Estimates for ideal, clean interfaces

[estimated r²SCAN+rVV10] Pm-3m HfRu(110) on P21/c La2Si2O7(011) (remark: this method failed a lab check: work of separation): interfacial work of separation = 1.34 J m-2
[estimated r²SCAN+rVV10] Ir3Ge7(110) [Im-3m] on Nb5Ge3(110) [I4/mcm]: interfacial work of separation = 3.59 J m-2
[estimated r²SCAN+rVV10] ScPdSb(110) [F-43m] on GaN(11-20) [P6_3mc]: interfacial work of separation = 1.85 J m-2
[estimated r²SCAN+rVV10] Ba2MgWO6(100) [Fm-3m] on SrBi2Ta2O9(100) [Cmc2_1]: interfacial work of separation = 1.62 J m-2
[estimated r²SCAN+rVV10] Au(100) [Fm-3m] on TiO(20-1) [C2/m]: interfacial work of separation = 2.68 J m-2
[estimated r²SCAN+rVV10] SrHg(110) [Pm-3m] on Zr3Te(100) [I-4]: interfacial work of separation = 1.75 J m-2
[estimated r²SCAN+rVV10] Nb2C(100) [Pnma] on NiSb2(101) [Pnnm]: interfacial work of separation = 2.48 J m-2
[estimated r²SCAN+rVV10] SiO2(101) (α-cristobalite structure) with a CuPd(110) overlayer (remark: this method failed a lab check: a work of adhesion's change between two substrates): interfacial work of separation = 0.35 J m-2
[estimated r²SCAN+rVV10] Co2B(101) [I4/mcm] on CdS(110) [F-43m] (remark: this method failed a lab check: work of separation): interfacial work of separation = 1.43 J m-2
[estimated r²SCAN+rVV10] Pb(001) on TiSi-ended Ti5Si3(10−11) (Mn5Si3 structure) (remark: this method has passed no lab check, and failed one on pairs that react): interfacial work of separation = 1.69 J m-2
[estimated r²SCAN+rVV10] F-43m GaSb(100) on R-3m NaTmS2(10-14): interfacial work of separation = 0.55 J m-2
[estimated r²SCAN+rVV10] Bi2SiO5(100) [Cmc2_1] on YTaO4(001) [P2/c]: interfacial work of separation = 2.09 J m-2
[estimated r²SCAN+rVV10] LaPd3(110) [Pm-3m] on Nb(100) [Im-3m]: interfacial work of separation = 4.13 J m-2
[estimated r²SCAN+rVV10] BaAg2(011) [Imma] on TaN(11-20) [P-6m2]: interfacial work of separation = 1.68 J m-2
[estimated r²SCAN+rVV10] V3Sb(100) [Pm-3n] on Nb3B4(001) [Immm]: interfacial work of separation = 4.33 J m-2
[estimated r²SCAN+rVV10] Bi4Se3(0001) [R-3m] on MoO2(101) [P4_2/mnm]: interfacial work of separation = 0.75 J m-2
[estimated r²SCAN+rVV10] Zr3O(10-11) [R-3c] on SnS(100) [Pnma] (remark: this method failed a lab check: work of separation): interfacial work of separation = 2.1 J m-2
[estimated r²SCAN+rVV10] YRh2(111) [Fd-3m] on ZnO2H2(001) [P2_12_12_1] (remark: this method failed a lab check: work of separation): interfacial work of separation = 2.32 J m-2
[estimated r²SCAN+rVV10] SnF3(100) [Fm-3m] on Sc2S3(001) [Fddd]: interfacial work of separation = 0.7 J m-2
[estimated r²SCAN+rVV10] C2/m TaTe2(20-1) on P63/mmc Ta2GaC(0001): interfacial work of separation = 1.76 J m-2
[estimated r²SCAN+rVV10] Zr2Se(010) [Pnnm] on Sr(10-10) [P6_3/mmc]: interfacial work of separation = 1.51 J m-2
[estimated r²SCAN+rVV10] LaPt2(110) [Fd-3m] on CoPt(001) [P4/mmm]: interfacial work of separation = 3.61 J m-2
[estimated r²SCAN+rVV10] Fm-3m Pd(111) on R-3m KBiS2(11-20) (remark: this method failed a lab check: work of separation): interfacial work of separation = 1.48 J m-2
[estimated r²SCAN+rVV10] Ru-ended RuSi(111) (caesium chloride structure) with an Al3Sc(111) overlayer (remark: this method has passed no lab check, and failed one on pairs that react): interfacial work of separation = 3.68 J m-2